These calculated values have been blurred a little, so none is exact.

Property: metastable transition level above valence band (-2/-3); system: F on O's site next to a vacancy of Hf in monoclinic HfO2 (P21/c); approximate r2SCAN value: about 0.9 eV.
For reference, the approximate LDA (VASP, on a learned potential's structure) segregation energy per defect for a (11-22) GB in Ru with S inserted in interstice 1 is about -0.99 eV.
Checked the approximate r2SCAN+rVV10 work of separation for rhombohedral B13C2 (0001) covered by tetragonal TiSb2 (110) and got 3.0 J/m².
Property: conduction offset (film less substrate); system: hexagonal Al5C3N (0001) grown on monoclinic ScAl3N4 (010) [wurtzite (11-20)]; approximate r2SCAN+rVV10 with HSE06 band edges value: -1.26 eV.
The predicted work of separation for orthorhombic La3TaO7 (100) covered by cubic BaSe (100), using approximate r2SCAN+rVV10, is 0.55 J/m².
Checked the approximate r2SCAN+rVV10 work of separation for R-3m KPrS2(10-14) on Pbcn Rh2S3(100) and got about 1.09 J/m².
The upper bound on the migration barrier (in all three dimensions) that approximate r2SCAN assigns to P migration by the interstitial mechanism in HfSiO4 (I41/amd, zircon-type, charge +5) (remark: r2SCAN's barrier changed by -0.31 eV from the smaller supercell to the larger, so it may not be converged in the cell's size; In r2SCAN a form with the displaced host atom further from the guest, or the host further rearranged, lies up to 0.6 eV below the lowest compact form) is 1.38 eV.
In the case of CdSb-type ZnAs (001) grown on monoclinic Ta2O5 (100), the valence offset (film less substrate) from approximate r2SCAN+rVV10 with HSE06 band edges is about 3.79 eV.
For Mn in the Co matrix (T = 400 K), the free energy of segregation to grain boundaries at the approximate r2SCAN level of theory is about -0.39 eV.
Approximate r2SCAN+rVV10 puts the work of separation for ε-GaSe (0001) covered by hexagonal WSe2 (0001) at about 0.92 J/m².
Note that the approximate HSE06 energy relative to the main interface site (as an interstitial, in the interior of Si) for the Si0.5Ge0.5/Si(110) interface containing Li interstitials (1.19×10¹⁴ cm⁻²) (remark: the alloy is an ordered stand-in) is 0.07 eV.
Result for diffusion of rhodium-site tungsten via rhodium vacancies in rhodium, approximate r2SCAN level, vacancy formation energy: 1.3 eV.
For C on O's site next to La on Zr's site in HfZrO4 (Pc, an ordered alloy), the binding energy (positive if they attract) (between neutral defects) expected from approximate HSE06 is about 3.40 eV.
